These calculated values have been blurred a little, so none is exact

1. monoclinic HfO2, hafnium-site barium complexed with hafnium-site zirconium: approximate HSE06 binding energy of the complex for Ba_Hf′′ + Zr_Hf^{×} -> (Ba_Hf-Zr_Hf)′′ (positive = bound) 0.33 eV